P vacancy in Sr5Sn2P6 (space group Pbam) was studied in ML-r2SCAN with HSE06 band edges (remark: further charges may be stable), where its transition level ε(0/-1) measured from the VBM equals 1.02 eV.